Q: What does ML-r2SCAN+U give for SrCdRhO<sub>6</sub> [P1]?
A: The C<sub>44</sub> is 29.4 GPa.

Task: estimate the ML-r²SCAN result for Ca<sub>2</sub>As<sub>3</sub>Ge [Pmm2].
Answer: C<sub>44</sub> 18.0 GPa

Task: estimate the ML-r²SCAN result for La<sub>4</sub>MgB<sub>3</sub>N<sub>6</sub> [Im-3m].
Answer: C<sub>44</sub> 65.8 GPa

Q: What does ML-r²SCAN give for Sc<sub>9</sub>S<sub>2</sub> [I4<sub>1</sub>/amd]?
A: The C<sub>44</sub> is 43.5 GPa.

Task: estimate the ML-r2SCAN+U result for Pb<sub>3</sub>VSb<sub>2</sub>(PO<sub>4</sub>)<sub>6</sub> [R3].
Answer: C<sub>44</sub> 30.5 GPa

Q: What does ML-r2SCAN+rVV10 give for C<sub>26</sub>H<sub>26</sub>O<sub>8</sub> [P-1]?
A: The C<sub>44</sub> is 6.5 GPa.

Q: What does ML-r²SCAN give for Zr<sub>3</sub>SiN<sub>2</sub> [Cmcm]?
A: The C<sub>44</sub> is 113.9 GPa.

Task: estimate the ML-r²SCAN result for LaMg<sub>2</sub>SbP [P4/nmm].
Answer: C<sub>44</sub> 29.2 GPa